Machine-learning estimates, not calculations

Crystal & Theory & Remark & W_sep [J m⁻²] \\
\hline
trigonal Co2AlSi2(01-11) on tetragonal Ba2PbO4(001) & ML-predicted r2SCAN+rVV10 & this method failed a lab check: work of separation & 1.5 \\
bcc Cr(100) on monoclinic Cu2SiS3(010) & ML-predicted r2SCAN+rVV10 & this method failed a lab check: work of separation & 2.4 \\
Pm-3m ScPt(110) on C2/m In2Si2O7(110) & ML-predicted r2SCAN+rVV10 & this method failed a lab check: work of separation & 2.4 \\
tetragonal CuAlSe2(110) on perovskite CaSnO3(001) & ML-predicted r2SCAN+rVV10 & - & 1.6 \\